Compound  Symmetry  Functional  Poisson ratio
La₂TaSe (lanthanum tantalum selenide)  Cmcm, #63  ML-r²SCAN+rVV10  0.292
intermetallic Fe₃Pd₂Pt₃  Immm, #71  ML-DFT (r2SCAN)  0.350
CaRhGaGe₂ (calcium rhodium gallium germanide)  I4mm, #107  ML-DFT (r2SCAN)  0.360
CoCrO4  Cmmm  ML-r²SCAN+U  0.284
HoNiAl₄Ge₂ (holmium nickel aluminum germanide)  P4/mmm, #123  ML-DFT (r2SCAN)  0.233
Ti₃B₅C  P6̄2m, #189  ML-DFT (r2SCAN)  0.150
Ru2MoNiAl3  Cmcm  ML-DFT (r2SCAN)  0.272
Nb₆Sr₃Si₄O₂₆  P4mm, #99  ML-DFT (r2SCAN)  0.279
In5Mg2Sn2  C2/m  ML-DFT (r2SCAN)  0.411
OsCo₁₂Mn₂Sc₅Zr₁₀  R3, #146  ML-DFT (r2SCAN)  0.308
Sc11Ag3GeRu3  Pmma  ML-DFT (r2SCAN)  0.323
CuSr₂FeF₈ (copper strontium iron fluoride)  P2/m, #10  ML-r²SCAN+U  0.325